Q: What does ML-r2SCAN give for orthorhombic Ba2Zr8MnCo2O10 [Cmc21]?
A: The plasma frequency is 1.50 eV.

Task: estimate the ML-r2SCAN result for rhombohedral In6Pd3SeS2 [R-3m].
Answer: plasma frequency 3.61 eV

Q: What does ML-r2SCAN give for orthorhombic Ba6CoAg5 [Cmmm]?
A: The plasma frequency is 2.83 eV.

Task: estimate the ML-r2SCAN result for monoclinic Al2Cu3Ni5Sn2 [C2/m].
Answer: plasma frequency 5.32 eV

Task: estimate the ML-r2SCAN result for orthorhombic Zr4Al3Ga10Cu10 [Cmmm].
Answer: plasma frequency 3.63 eV

Task: estimate the ML-r2SCAN result for rhombohedral Y2AsPd8C [R3m].
Answer: plasma frequency 2.83 eV

Task: estimate the ML-r2SCAN result for tetragonal Tm2Au2Sn [P42/mnm].
Answer: plasma energy in r2SCAN 3.26 eV

Task: estimate the ML-r2SCAN result for monoclinic Co2NiPd8 [C2/m].
Answer: plasma frequency 4.63 eV

Task: estimate the ML-r2SCAN result for orthorhombic NdMn2C [Pmma].
Answer: plasma frequency 2.21 eV

Task: estimate the ML-r2SCAN result for monoclinic La2Ru2Si [P21/c].
Answer: plasma frequency 1.79 eV

Q: What does ML-r2SCAN give for hexagonal Sm2ScGe5Pt10 [P6/mmm]?
A: The plasma frequency is 3.52 eV.

Q: What does ML-r2SCAN give for hexagonal LaMnGe3 [P63/mmc]?
A: The plasma frequency is 2.88 eV.

Task: estimate the ML-r2SCAN+rVV10 result for orthorhombic Y2SnP [Cmcm].
Answer: plasma frequency 2.86 eV

Q: What does ML-r2SCAN give for tetragonal Sc2TiGaN [P4/mmm]?
A: The plasma frequency is 2.71 eV.

Task: estimate the ML-r2SCAN result for cubic Ti6Nb3V2Au4 [Fm-3m].
Answer: plasma frequency 2.22 eV

Q: What does ML-r2SCAN give for monoclinic Sc4NbC4 [C2/m]?
A: The plasma frequency is 2.51 eV.

Task: estimate the ML-r2SCAN result for orthorhombic Sr2Bi3 [Cmcm].
Answer: plasma energy in r2SCAN 3.34 eV

Task: estimate the ML-r2SCAN result for Sc3Pt2MoGa3 [P-62m].
Answer: plasma frequency 2.79 eV

Q: What does ML-r2SCAN give for Sc2Nb4Pb3C3 [C2/c]?
A: The plasma frequency is 3.69 eV.

Q: What does ML-r2SCAN give for rhombohedral AgTi2Al6 [R-3m]?
A: The plasma frequency is 3.01 eV.

Task: estimate the ML-r2SCAN result for cubic Mo6NiAu [Pm-3].
Answer: plasma frequency 3.87 eV

Task: estimate the ML-r2SCAN result for hexagonal Ti3AlPd2 [P63/mmc].
Answer: plasma energy in r2SCAN 2.70 eV

Task: estimate the ML-r2SCAN result for tetragonal MgCo4Ga4 [P41212].
Answer: plasma frequency 1.85 eV

Q: What does ML-r2SCAN give for orthorhombic Fe8Zn3P2 [Cmmm]?
A: The plasma frequency is 3.23 eV.